| Crystal | Symmetry | Theory | Remark | Result |
|---|---|---|---|---|
| amorphous Ti43Sb36La21 oxide | - | ML-DFT (r2SCAN) | a learned potential made the glass | ΔE_form -2.70 eV atom⁻¹ |
| BaWS4 | P21/c | ML-r2SCAN+rVV10 | - | effective mass of electrons 2.04 m_0 |